Predictions of a model fitted to DFT for possibly hypothetical materials:

Q: What does ML-r2SCAN+rVV10 with HSE06 band edges give for fcc Ag (100) on a monoclinic Cu2SnS3 (010) substrate (remark: this method failed a lab check)?
A: The Ec − EF at the interface is 0.0 eV.

Task: estimate the ML-r²SCAN result for K2CO3 in C2/c (remark: without LO-TO splitting).
Answer: ω_max(Γ) 1456 cm-1

Task: estimate the ML-r2SCAN+rVV10 result for PbNd2Ge2Se8 in Cc.
Answer: low-frequency dielectric constant 19

Q: What does ML-r2SCAN+rVV10 give for Sc8LaPt6 in R-3?
A: The B0 is 103 GPa.

Task: estimate the ML-r²SCAN result for Sc3SnIrPd in Fmmm.
Answer: heat of formation -0.9 eV atom⁻¹

Q: What does ML-r²SCAN give for the (10-11) surface of Al2GaN in P63/mmc?
A: The E_surf is 1.0 J m-2.

Q: What does ML-HSE06 give for CdSc2Te4 in Fd-3m?
A: The estimated electronic band gap is 0.6 eV.

Q: What does ML-r²SCAN give for a ScGa2/Ga2AsSb (001) Schottky contact?
A: The interface energy per unit area is 0.5 J m-2.